Machine-learning estimates, not calculations

surrogate HSE06 hybrid DFT gives Cu on Zr's site next to Si on Zr's site in HfZrO4 [Pc] (an ordered alloy) a binding energy (positive if they attract) (Cu_Zr(0) + Si_Zr(+1) → Cu_Zr–Si_Zr(+1)) of 0.79 eV.

ML-predicted HSE06 hybrid DFT predicts that a nearest-neighbor Mg_Sc–Ni_i pair in cubic Sc2O3 (remark: shallow levels aren't counted) has a transition level above valence band (0/-1) of 3.85 eV.

ML-HSE06 hybrid DFT predicts that a nearest-neighbor Si_Al–Sn_Al pair in wurtzite AlN has a binding energy (positive if they attract) (Si_Al(+1) + Sn_Al(+1) → Si_Al–Sn_Al(+2)) of -0.5 eV.

ML-r2SCAN meta-GGA predicts that Zn-vacancy-assisted migration of Zn-site Ge in zinc-blende ZnS (doubly negative) has a migration barrier of 1.58 eV.

estimated HSE06 hybrid DFT predicts that a nearest-neighbor Pt_Ge–Li_i pair in diamond-cubic Ge has a binding energy (positive if they attract) (Pt_Ge(-2) + Li_i(+1) → Pt_Ge–Li_i(-1)) of 0.78 eV.

ML-HSE06 hybrid DFT gives a nearest-neighbor Y_Si–Cu_i pair in quartz (SiO2) [No. 154] a binding energy (positive if they attract) (Y_Si(-1) + Cu_i(+1) → Y_Si–Cu_i(0)) of 1.65 eV.

surrogate HSE06 hybrid DFT predicts that a nearest-neighbor Zr_Hf–Mn_i pair in baddeleyite-type HfO2 has a binding energy (positive if they attract) (Fermi level at the conduction band's bottom) of 0.08 eV.

ML-predicted HSE06 hybrid DFT gives a nearest-neighbor C_i–Ga_i pair in wurtzite GaN a binding energy (positive if they attract) (between neutral defects) of 2.78 eV.

estimated HSE06 hybrid DFT predicts that a nearest-neighbor Ga_Si–La_Si pair in 4H-SiC has a binding energy (positive if they attract) (Ga_Si(-1) + La_Si(+1) → Ga_Si–La_Si(0)) of 0.61 eV.

ML-predicted HSE06 hybrid DFT predicts that C on Al's site next to Hf on Al's site in theta-Al2O3 [C2/m] has a binding energy (positive if they attract) (C_Al(+1) + Hf_Al(+1) → C_Al–Hf_Al(+2)) of 0.12 eV.

surrogate HSE06 hybrid DFT gives a nearest-neighbor Ag_Cd–As_Te pair in zinc-blende CdTe a binding energy (positive if they attract) (Fermi level at the valence band's top) of 0.41 eV.

estimated r2SCAN meta-GGA predicts that Se migration by the vacancy mechanism in CoSi2 [Fm-3m] (fluorite-type, on Co's site, paired with a vacancy of Co) has a migration barrier of 2.93 eV.

surrogate HSE06 hybrid DFT gives Li on Si's site next to a vacancy of O in ZrSiO4 [I41/amd] (remark: shallow levels aren't counted) a transition level above valence band (-1/-2) of 5.46 eV.

ML-estimated HSE06 hybrid DFT predicts that a nearest-neighbor As_Al–Cd_Al pair in rhombohedral LaAlO3 [No. 167] (remark: shallow levels aren't counted) has a transition level above valence band (-1/-3) of 4.9 eV.

ML-HSE06 hybrid DFT predicts that Bi on Si's site next to interstitial vanadium (V, which isn't a vacancy) in diamond cubic Si [Fd-3m] has a binding energy (positive if they attract) (Bi_Si(+1) + vanadium_i(0) → Bi_Si–vanadium_i(+1)) of 0.25 eV.

ML-HSE06 hybrid DFT predicts that a nearest-neighbor Be_Zr–Ge_Zr pair in monoclinic ZrO2 has a binding energy (positive if they attract) (Be_Zr(-2) + Ge_Zr(0) → Be_Zr–Ge_Zr(-2)) of 0.43 eV.